Properties predicted by machine learning for known or invented materials.

InAlAs$_{2}$(001)/VSi$_{2}$ interface by ML-r²SCAN with HSE06 band edges (remark: this method failed a lab check) → electron barrier 0.54 eV
Cu2Mg3(PO4)3 in C2/c by ML-r²SCAN → estimated band gap 0.67 eV